Surrogate-model predictions

monoclinic ZrO2 [P21/c], In on Zr's site next to interstitial Cl by surrogate HSE06 (remark: shallow levels aren't counted) → (+2/+1) level relative to the valence band maximum 0.6 eV
diamond-cubic germanium [Fd-3m, #227], P_Ge-Te_Ge by ML-predicted HSE06 (remark: shallow levels aren't counted) → (+2/+1) level relative to the valence band maximum 0.15 eV
ceria (CeO2) [Fm-3m], Mo on Ce's site next to interstitial Cu by ML-HSE06 (remark: shallow levels aren't counted) → (+3/+2) level relative to the valence band maximum 2.4 eV
wurtzite gallium mononitride, Gaᵢ-Liᵢ by surrogate HSE06 (remark: shallow levels aren't counted) → (+4/+2) level relative to the valence band maximum 1.54 eV
hexagonal La2O3 [P-3m1], Ge on La's site next to Mn on La's site by ML-HSE06 (remark: shallow levels aren't counted) → (−2/−3) level relative to the valence band maximum 3.96 eV
4H-carborundum [P6₃mc, #186], Cl_C-Niᵢ by ML-predicted HSE06 (remark: shallow levels aren't counted) → (+1/0) level relative to the valence band maximum 2.56 eV
monoclinic hafnium(IV) oxide, In_Hf-Te_O by ML-HSE06 (remark: shallow levels aren't counted) → (+5/+3) level relative to the valence band maximum 1.07 eV
diamond cubic elemental silicon [Fd-3m, #227], Ag_Si-Naᵢ by ML-HSE06 (remark: shallow levels aren't counted) → (0/−1) level relative to the valence band maximum 0.77 eV
zinc-blende gallium monoarsenide [F-43m, #216], Si_Ga-Crᵢ by estimated HSE06 (remark: shallow levels aren't counted) → (+2/+1) level relative to the valence band maximum 0.55 eV
zinc-blende ZnS [F-43m], Cl on S's site next to In on Zn's site by ML-predicted HSE06 (remark: shallow levels aren't counted) → (+2/+1) level relative to the valence band maximum 2.47 eV
calcium difluoride [Fm-3m, #225], Mo_Ca-Cuᵢ by ML-predicted HSE06 (remark: shallow levels aren't counted) → (+3/+2) level relative to the valence band maximum 3.82 eV
α-quartz silicon(IV) oxide [P3₂21, #154], Cd_Si-S_O by ML-predicted HSE06 (remark: shallow levels aren't counted) → (+1/0) level relative to the valence band maximum 2.38 eV
HfSiO4 [I41/amd], Ba on Hf's site next to Br on O's site by surrogate HSE06 (remark: shallow levels aren't counted) → (+1/0) level relative to the valence band maximum 1.28 eV
α-aluminum(III) oxide, Ga_O-Naᵢ by surrogate HSE06 (remark: shallow levels aren't counted) → (+1/0) level relative to the valence band maximum 3.67 eV
β-Ga2O3 [C2/m], Br on O's site next to S on O's site by estimated HSE06 (remark: shallow levels aren't counted) → (+3/+1) level relative to the valence band maximum 1.35 eV
cubic diamond (carbon), B_C-Sc_C by estimated HSE06 (remark: shallow levels aren't counted) → (0/−1) level relative to the valence band maximum 2.62 eV